Estimated by a model fitted to DFT

compound, functional, remark, result
P4/mmm NbIr(100)/Pnma LaGaO₃(001), ML-estimated r²SCAN+rVV10, this method failed a lab check: work of separation, work of separation per unit area 3.1 J m-2
P3̄m1 Co₂AlSi₂(0001)/Pnma GeSe(100), ML-estimated r²SCAN+rVV10, this method failed a lab check: work of separation, work of separation per unit area 0.6 J m-2
P-3m1 Ta2C(01-11) on Fm-3m YP(100), ML-estimated r²SCAN+rVV10, -, work of separation per unit area 2 J m-2
C2/m TaAs₂(201̄)/I4/mcm BaTe₂(112), ML-estimated r²SCAN+rVV10, this method failed a lab check: work of separation, work of separation per unit area 1 J m-2
P-3m1 MgBe2N2(10-11) on P-6m2 InSe(0001), ML-estimated r²SCAN+rVV10, -, work of separation per unit area 0.3 J m-2
P6/mmm YSi₂(101̄1)/P6₃/mcm Hf₅Ge₃(0001), ML-estimated r²SCAN+rVV10, -, work of separation per unit area 2.8 J m-2
Cmcm Hf₃AlN(001)/Pm3̄m ScRh₃(100), ML-estimated r²SCAN+rVV10, -, work of separation per unit area 5.6 J m-2
I4/mmm TiGa₃(101)/P6₃/mmc Tc(101̄0), ML-estimated r²SCAN+rVV10, -, work of separation per unit area 3.9 J m-2
R3̄m Bi(011̄2)/Im3̄m W(100), ML-estimated r²SCAN+rVV10, -, work of separation per unit area 2.8 J m-2
film of CuPd(110) on FeB-type ZrSi(111), ML-estimated r²SCAN+rVV10, "this method has passed no lab check, and failed one on pairs that react", interface separation energy 3.4 J m-2
P6₃/mmc Tm(101̄1)/Pm3̄n Nb₃Te(111), ML-estimated r²SCAN+rVV10, -, work of separation per unit area 3 J m-2
Fm-3m HfN(100) on Fm-3m CaF2(110), ML-estimated r²SCAN+rVV10, this method failed a lab check: work of separation, work of separation per unit area 1 J m-2
P6₃/mmc Os(0001)/R3̄m NaLuS₂(101̄4), ML-estimated r²SCAN+rVV10, this method failed a lab check: work of separation, work of separation per unit area 1.3 J m-2
P3̄1c Ti₆O(0001)/P6₃/mmc AuSn(0001), ML-estimated r²SCAN+rVV10, -, work of separation per unit area 3.6 J m-2
P2/c GdTaO₄(001)/Pm3̄m Sr₃BiN(100), ML-estimated r²SCAN+rVV10, -, work of separation per unit area 1.4 J m-2
Fm-3m BaSe(100) on P42/ncm AuI(001), ML-estimated r²SCAN+rVV10, -, work of separation per unit area 0.3 J m-2
I4/mmm Sr₂ZnN₂(001)/Fdd2 PtF₄(010), ML-estimated r²SCAN+rVV10, -, work of separation per unit area 3.7 J m-2
P6₃/mmc Ti₂AlN(101̄0)/P4/mcc NbTe₄(110), ML-estimated r²SCAN+rVV10, -, work of separation per unit area 1.1 J m-2
I4/mmm TaNi2(001) on C2/m Y2Si2O7(110), ML-estimated r²SCAN+rVV10, this method failed a lab check: work of separation, work of separation per unit area 1.4 J m-2
Sc(0001) on Al-ended Ti2AlN(0001) (211 MAX structure), ML-estimated r²SCAN+rVV10, "this method has passed no lab check, and failed one on pairs that react", interface separation energy 3 J m-2
Pmmn RuB2(001) on I4/mcm Hf2Si(001), ML-estimated r²SCAN+rVV10, -, work of separation per unit area 4.7 J m-2
P-3m1 TiSe2(0001) on R-3m TlSbTe2(11-20), ML-estimated r²SCAN+rVV10, this method failed a lab check: work of separation, work of separation per unit area 0.3 J m-2
P3̄m1 Nd₂O₃(0001)/C2/c BiVO₄(111̄), ML-estimated r²SCAN+rVV10, -, work of separation per unit area 1 J m-2
Pa-3 FeS2(100) on I-4 Cu2ZnSnS4(001), ML-estimated r²SCAN+rVV10, -, work of separation per unit area 0.9 J m-2
P6/mmm YCu₅(0001)/P3₁21 GeO₂(101̄0), ML-estimated r²SCAN+rVV10, this method failed a lab check: work of separation, work of separation per unit area 3.2 J m-2
I4/mcm Co₂B(101)/I4₁/amd Sn(110), ML-estimated r²SCAN+rVV10, -, work of separation per unit area 2.8 J m-2
I4₁/amd YSi₂(001)/Cm InGa₃N₄(010) [wurtzite (11-20)], ML-estimated r²SCAN+rVV10, this method failed a lab check: work of separation, work of separation per unit area 2 J m-2
I4̄ Cu₂ZnSnS₄(001)/I4/mmm Ba₄As₂O(001), ML-estimated r²SCAN+rVV10, -, work of separation per unit area 2.1 J m-2
P3̄m1 CaZn₂P₂(101̄1)/P6₃mc GaN(112̄0), ML-estimated r²SCAN+rVV10, -, work of separation per unit area 1.1 J m-2
Fd-3m LaRu2(100) on P41212 MgAs4(101), ML-estimated r²SCAN+rVV10, this method failed a lab check: work of separation, work of separation per unit area 2.6 J m-2
Pm-3m FeRh(110) on I41md NbP(101), ML-estimated r²SCAN+rVV10, -, work of separation per unit area 3.6 J m-2
Fm3̄m DyH₂(111)/Cmcm Al₂TiO₅(010), ML-estimated r²SCAN+rVV10, this method failed a lab check: work of separation, work of separation per unit area 1.5 J m-2